Estimates for ideal, clean interfaces

{"compound": "Cr3C2(100) (Pnma)/LaMg2(100) (Fd-3m) interface", "method": "ML-r²SCAN+rVV10", "W_sep [J m-2]": 2.7}
{"compound": "Fm-3m LuS(100) on Pm-3m PdCu3(100)", "method": "ML-r²SCAN+rVV10", "W_sep [J m-2]": 2.7}
{"compound": "Sr2In2O5(100) (Ima2)/PtAs2(100) (Pa-3) interface", "method": "ML-r²SCAN+rVV10", "W_sep [J m-2]": 1.9}
{"compound": "Cd(0001)/B-terminated TaB2(0001) (aluminium diboride structure) stack", "method": "ML-r²SCAN+rVV10", "remark": "this method has passed no lab check, and failed one on pairs that react", "W_sep [J m-2]": 1.5}
{"compound": "TeO2(110) (P41212)/Ag2BaS2(0001) (P-3m1) interface", "method": "ML-r²SCAN+rVV10", "W_sep [J m-2]": 0.6}
{"compound": "IrO2(100) (P42/mnm)/V5Si3(110) (I4/mcm) interface", "method": "ML-r²SCAN+rVV10", "W_sep [J m-2]": 5.6}
{"compound": "HgIn(01-12) (R-3m)/BaAg5(10-10) (P6/mmm) interface", "method": "ML-r²SCAN+rVV10", "W_sep [J m-2]": 1.4}
{"compound": "SiO2(001) (P41212)/ScNbO4(010) (P2/c) interface", "method": "ML-r²SCAN+rVV10", "W_sep [J m-2]": 2.7}
{"compound": "Bi(0001)/PtCoO2(11−20) (delafossite structure) stack", "method": "ML-r²SCAN+rVV10", "remark": "this method has passed no lab check, and failed one on pairs that react", "W_sep [J m-2]": 1.2}
{"compound": "W(100) (Pm-3n)/LaPt2(100) (Fd-3m) interface", "method": "ML-r²SCAN+rVV10", "W_sep [J m-2]": 3.8}
{"compound": "Cr3C2(001) (Pnma)/NbIr(110) (P4/mmm) interface", "method": "ML-r²SCAN+rVV10", "W_sep [J m-2]": 5.7}
{"compound": "LuRh2(110) (Fd-3m)/TlSbTe2(10-14) (R-3m) interface", "method": "ML-r²SCAN+rVV10", "remark": "this method failed a lab check: work of separation", "W_sep [J m-2]": 2.4}
{"compound": "NbSe3(10-1) (P21/m)/Li3N(10-10) (P6/mmm) interface", "method": "ML-r²SCAN+rVV10", "remark": "this method failed a lab check: work of separation", "W_sep [J m-2]": 0.5}
{"compound": "Fd-3m Mg2GeO4(110) on Pnma LaLuO3(001)", "method": "ML-r²SCAN+rVV10", "W_sep [J m-2]": 2.8}
{"compound": "I-43d Cu15Si4(110) on Fm-3m Rb2PtCl6(110)", "method": "ML-r²SCAN+rVV10", "remark": "this method failed a lab check: work of separation", "W_sep [J m-2]": 0.8}
{"compound": "Cmcm Sr3Sn2O7(100) on I4/mcm SrS2(112)", "method": "ML-r²SCAN+rVV10", "W_sep [J m-2]": 0.8}
{"compound": "Pm-3m CoAl(110) on I4/mmm Y2BiO2(101)", "method": "ML-r²SCAN+rVV10", "W_sep [J m-2]": 1.6}
{"compound": "Fd-3m LaMg2(100) on R-3 NiTiO3(0001)", "method": "ML-r²SCAN+rVV10", "remark": "this method failed a lab check: work of separation", "W_sep [J m-2]": 2.5}
{"compound": "Ir(001) on SrMoO3(110) (cubic perovskite structure)", "method": "ML-r²SCAN+rVV10", "remark": "this method has passed no lab check, and failed one on pairs that react", "W_sep [J m-2]": 2.9}
{"compound": "La(0001) (P63/mmc)/Li3Sb(100) (Fm-3m) interface", "method": "ML-r²SCAN+rVV10", "remark": "this method failed a lab check: work of separation", "W_sep [J m-2]": 1.2}
{"compound": "Cmcm YGe(010) on Cmcm ZrGe2(021)", "method": "ML-r²SCAN+rVV10", "W_sep [J m-2]": 2}
{"compound": "AlSb(110) (F-43m)/CdSnAs2(110) (I-42d) interface", "method": "ML-r²SCAN+rVV10", "W_sep [J m-2]": 1.5}
{"compound": "AuSn4(010) (Ccce)/HgCdTe2(001) (P-4m2) [zincblende (100)] interface", "method": "ML-r²SCAN+rVV10", "remark": "this method failed a lab check: work of separation", "W_sep [J m-2]": 0.4}
{"compound": "Pca21 ZrO2(110) on Fm-3m HfO2(110)", "method": "ML-r²SCAN+rVV10", "W_sep [J m-2]": 3.6}
{"compound": "TiAl(101) (P4/mmm)/YCo5(10-10) (P6/mmm) interface", "method": "ML-r²SCAN+rVV10", "W_sep [J m-2]": 4.7}
{"compound": "TiC(100) (Fm-3m)/LaRu2(110) (Fd-3m) interface", "method": "ML-r²SCAN+rVV10", "W_sep [J m-2]": 3.1}
{"compound": "TbAs(100) (Fm-3m)/PdTe2(0001) (P-3m1) interface", "method": "ML-r²SCAN+rVV10", "W_sep [J m-2]": 0.7}
{"compound": "Co(0001) on LaInO3(010) (orthorhombic perovskite structure)", "method": "ML-r²SCAN+rVV10", "remark": "this method failed a lab check: a work of adhesion's change between two substrates", "W_sep [J m-2]": 2.1}
{"compound": "Sn(100) (I41/amd)/V2AlC(10-10) (P63/mmc) interface", "method": "ML-r²SCAN+rVV10", "W_sep [J m-2]": 1.7}
{"compound": "WN(10-10) (P-6m2)/GeAsSe(001) (Pnna) interface", "method": "ML-r²SCAN+rVV10", "remark": "this method failed a lab check: work of separation", "W_sep [J m-2]": 0.4}
{"compound": "Pnnm InS(010) on P63/m Si3N4(10-10)", "method": "ML-r²SCAN+rVV10", "W_sep [J m-2]": 1.4}
{"compound": "NbRh3(100) (Pm-3m)/YCu5(10-10) (P6/mmm) interface", "method": "ML-r²SCAN+rVV10", "W_sep [J m-2]": 3.9}